Estimated by a model fitted to DFT

Compound & Space group & Case & Functional & Remark & Result \\
\hline
monoclinic ZrO₂ & - & vanadium at an interstitial site next to Zr-site Al & estimated HSE06 & shallow levels aren't counted & (0/−1) defect level above the top of the valence band 4.4 eV \\
theta-Al2O3 & C2/m & Fe on Al's site next to Mo on Al's site & estimated HSE06 & shallow levels aren't counted & +2/+1 level relative to the VBM 2.05 eV \\
alpha-SnO & P4/nmm & Al on Sn's site next to Mn on Sn's site & ML-HSE06 & shallow levels aren't counted & thermodynamic charge transition level (0/-1) from the valence band 0.56 eV \\
rutile TiO2 & - & vacancy of O next to interstitial Fe & ML-HSE06 & shallow levels aren't counted & energy of the +2/+1 transition above the valence band top 3 eV \\
diamond & - & Ti on the C sublattice and Sb on the C sublattice on neighbouring sites & ML-predicted HSE06 & shallow levels aren't counted & transition level for 0/-1 relative to the VBM 5.05 eV \\
β-Si3N4 & - & V_Si-Mn_i pair & estimated HSE06 & shallow levels aren't counted & location of ε(-3/-4) above the valence band edge 5.71 eV \\
c-BN & - & single Mg atom replacing B in the first coordination shell of the Ti_B substitutional defect & ML-predicted HSE06 & shallow levels aren't counted & position of the +1/0 level above the VBM 0.25 eV \\
wurtzite GaN & - & Be_Ga-Y_Ga complex & estimated HSE06 & shallow levels aren't counted & energy of the 0/-1 transition above the valence band top 0.57 eV \\
wurtzite AlN & - & nearest-neighbor pair of a Re atom occupying an Al site and substitutional Fe on the Al sublattice & ML-HSE06 & shallow levels aren't counted & thermodynamic charge transition level (+1/0) from the valence band 2.92 eV \\
rutile GeO2 & P42/mnm & C on O's site next to interstitial Li & estimated HSE06 & shallow levels aren't counted & +5/+3 level, VBM-referenced 1.05 eV \\
c-Si & - & C_i interstitial next to a Ni_i interstitial & ML-estimated HSE06 & shallow levels aren't counted & energy of the +1/0 transition above the valence band top 0.18 eV \\
low quartz (SiO2) & - & interstitial Cu next to the K interstitial & ML-HSE06 & shallow levels aren't counted & energy of the +3/+2 transition above the valence band top 0.94 eV \\
polar orthorhombic HfO2 & - & Si_O substitutional defect adjacent to the H interstitial & ML-estimated HSE06 & shallow levels aren't counted & +5/+3 ionization level above the VBM 2.49 eV \\
bixbyite In2O3 & - & single O interstitial next to C at an interstitial site & ML-HSE06 & shallow levels aren't counted & (+2/0) level measured from the valence band maximum 2.41 eV \\
germanium & - & single O interstitial with the S-on-Ge substitution as its nearest neighbour & estimated HSE06 & shallow levels aren't counted & transition level for +1/0 relative to the VBM 0.3 eV \\